Machine-learning estimates, not calculations

compound	space group	system	method	remark	result
4H-SiC	-	Ti$_{Si}$-As$_{C}$ complex	estimated hybrid DFT (HSE06)	-	binding energy (positive if they attract) (As_C(+1) + Ti_Si(-1) → As_C–Ti_Si(0)) 1.14 eV
hafnium zirconium oxide HfZrO$_4$	Pc	In$_{Zr}$-Ga$_{Hf}$ complex, alloy with ordered site occupancy	surrogate hybrid DFT (HSE06)	-	binding energy (positive if they attract) (Ga_Hf(0) + In_Zr(0) → Ga_Hf–In_Zr(0)) 0.81 eV
β-Ga$_2$O$_3$	C2/m	Sn$_{i}$ migration, charge state 0	ML-predicted hybrid DFT (HSE06)	-	migration barrier 0.67 eV
HfO2	Pca21	In on Hf's site next to Ta on Hf's site	estimated hybrid DFT (HSE06)	shallow levels aren't counted	transition level above valence band (+2/+1) 0.33 eV
rutile TiO$_2$	P4$_2$/mnm	yttrium–vacancy pair moving on the titanium sublattice, charge state -5	surrogate DFT (r2SCAN)	-	migration barrier 1.95 eV
alpha-quartz SiO2	P3221	Ga on Si's site next to interstitial Fe	surrogate hybrid DFT (HSE06)	-	binding energy (positive if they attract) (Ga_Si(-1) + Fe_i(+1) → Ga_Si–Fe_i(0)) 1.48 eV
indium gallium zinc oxide InGaZnO$_4$	P2/m	P$_{O}$-Mn$_{In}$ complex, alloy with ordered site occupancy	ML-predicted hybrid DFT (HSE06)	-	binding energy (positive if they attract) (between neutral defects) 0.52 eV
diamond cubic Si	Fd-3m	Pd on Si's site next to S on Si's site	surrogate hybrid DFT (HSE06)	-	binding energy (positive if they attract) (Pd_Si(-1) + S_Si(+1) → Pd_Si–S_Si(0)) 1.72 eV